Crystal & Method & Remark & Work of separation W_sep [J/m^2] \\
\hline
LiF(001)/Al(111) interface & ML-r2SCAN+rVV10 & this method failed a lab check & 0.2 \\
Tl(0001) on TiO2-ended BaTiO3(001) (cubic perovskite structure) & ML-r2SCAN+rVV10 & this method failed a lab check & 0.7 \\
Al(111) on Pd2Si(0001) (Fe2P structure) & ML-r2SCAN+rVV10 & this method failed a lab check & 2.7 \\
Ir(001) on ZrO2-ended BaZrO3(001) (cubic perovskite structure) & ML-r2SCAN+rVV10 & this method failed a lab check & 1.8 \\
YF₃(111)/Tl(0001) interface & ML-r2SCAN+rVV10 & this method failed a lab check & 0.3 \\
TaN-terminated tungsten carbide-type TaN(101̄1)/Al₃Sc(111) interface & ML-r2SCAN+rVV10 & this method failed a lab check & 2.7 \\
brookite-type TiO₂(110)/Co(0001) interface & ML-r2SCAN+rVV10 & this method failed a lab check & 1.2 \\
YPO₄(100)/Ca(111) interface & ML-r2SCAN+rVV10 & this method failed a lab check & 0.9 \\
Cu(001) on Mo2C(110) (ζ-Fe2N structure) & ML-r2SCAN+rVV10 & this method failed a lab check & 3.5 \\
LiGaO₂(010)/In(101) interface & ML-r2SCAN+rVV10 & this method failed a lab check & 0.9 \\
B-terminated ScB₂(112̄1)/In(101) interface & ML-r2SCAN+rVV10 & this method failed a lab check & 1.9 \\
PbF₂(110)/In(101) interface & ML-r2SCAN+rVV10 & this method failed a lab check & 0.4 \\
rock salt-type TaN(001)/La(111) interface & ML-r2SCAN+rVV10 & this method failed a lab check & 2.4 \\
Ru(0001) on TiO2-ended SrTiO3(001) (cubic perovskite structure) & ML-r2SCAN+rVV10 & this method failed a lab check & 1.8 \\
Bi₂O₃(010)/Mo(110) interface & ML-r2SCAN+rVV10 & this method failed a lab check & 1.9 \\
BaO-terminated BaSnO₃(001)/CuZn(110) interface & ML-r2SCAN+rVV10 & this method failed a lab check & 0.7 \\
Sc(0001) on TiAl-ended Ti3AlC(001) (antiperovskite structure) & ML-r2SCAN+rVV10 & this method failed a lab check & 2.8 \\
TiN(001) on MgWO4(010) (wolframite structure) & ML-r2SCAN+rVV10 & this method failed a lab check & 0.8 \\
C-terminated W₂C(110)/CuZn(110) interface & ML-r2SCAN+rVV10 & this method failed a lab check & 2.5 \\
HfSi(210)/Ag(001) interface & ML-r2SCAN+rVV10 & this method failed a lab check & 2.1 \\
Ti₂N(111)/Au(111) interface & ML-r2SCAN+rVV10 & this method failed a lab check & 2.7 \\
Sr-terminated SrMoO₃(001)/Co(0001) interface & ML-r2SCAN+rVV10 & this method failed a lab check & 1.4 \\
VN(110)/Cu(111) interface & ML-r2SCAN+rVV10 & this method failed a lab check & 2.8 \\
tetragonal zirconia-type ZrO₂(001)/Cu(001) interface & ML-r2SCAN+rVV10 & this method failed a lab check & 1.0 \\